Neither calculated nor measured, every value below is a machine-learned model's estimate of what the named method would find. Some random noise has been added.

Evaluating the neutral-state binding energy for C at an interstitial site and Pd on the Si sublattice on neighbouring sites in SiGe, ordered as zinc blende (the real alloy is random) with ML-HSE06 gives 1.41 eV.
The value we adopt for the ML-HSE06 complex binding energy (sum of the two neutral formation energies minus that of the neutral pair) of a pair of adjacent defects in SiGe, ordered as zinc blende (the real alloy is random) comprising interstitial Au and Al at a site normally held by Ge is 0.84 eV.
Modelling SiGe (F-43m) with the Ru-on-Si substitution sitting right next to Mn at a site normally held by Ge with ML-HSE06, one finds that the binding energy (energy released when two neutral defects form a neutral pair) is about 1.3 eV.
What does ML-HSE06 give for the neutral-interstitial binding energy of Si containing an interstitial Sc atom attached to the vacancy-centred ZnV cluster? 3.5 eV.
